Values estimated by a neural network for materials that may not exist

Within ML-r²SCAN, Ba in Ti at 550 K is found to have a free energy of segregation to grain boundaries of -0.62 eV. Within ML-r²SCAN, Ba dissolved in Al at 500 K is found to have a free energy of segregation to grain boundaries of -2.25 eV. Within ML-r²SCAN, Ge in Ni at 550 K is found to have a free energy of segregation to grain boundaries of -0.38 eV. Within ML-r²SCAN, C dissolved in Pd at 600 K is found to have a free energy of segregation to grain boundaries of -0.25 eV. Within ML-r²SCAN, Cl in Al at 700 K is found to have a free energy of segregation to grain boundaries of -1.40 eV. Ga in Ag at 500 K was studied in ML-r²SCAN, where its free energy of segregation to grain boundaries equals -0.19 eV. Within ML-r²SCAN, Ba dissolved in Al at 750 K is found to have a free energy of segregation to grain boundaries of -2.21 eV. Within ML-r²SCAN, N dissolved in Ti at 550 K is found to have a free energy of segregation to grain boundaries of -0.07 eV.